Properties predicted by machine learning for known or invented materials (not first-principles results):

crystal  space group  system  method  specific surface energy [J m⁻²]
FeRhScZr  P4mm  (106) surface  ML-r²SCAN  1.96
BPd2Sc  Pnma  (210) surface  ML-r²SCAN  1.71
La2N3Th  C2/m  (001) surface  ML-r²SCAN  1.19
Ag2Cu2O5Se  P4/mbm  (201) surface  ML-r²SCAN+rVV10  0.68
SnTi3  R-3m  (22-43) surface  ML-PBEsol  1.80
Ba3CdO4  Amm2  (010) surface  ML-r²SCAN  0.52
K9Cu2Ag4Mo2RhF27  P63mc  (0001) surface  ML-r²SCAN  0.29
C18H17N3O2  P-1  (001) surface  ML-r²SCAN+rVV10  0.11
BeHgSbScTe5  R3m  (11-20) surface  ML-r²SCAN  0.34
B6Ge2O16Sr3  P-1  (01-1) surface  ML-r²SCAN  0.80
Ba6Mg3Nb  P2_1/m  (10-1) surface  ML-PBEsol  0.40
CF7LaO3Ra3  Cmcm  (131) surface  ML-r²SCAN+rVV10  0.64
AuCa2Si  P2_1/m  (10-1) surface  ML-r²SCAN  0.65
Au3BiPd4  I4/mmm  (103) surface  ML-r²SCAN+rVV10  1.43
Th2Se3  Pmc21  (110) surface  ML-r²SCAN  0.75
BaS3Sn  C2/c  (010) surface  ML-r²SCAN+rVV10  0.46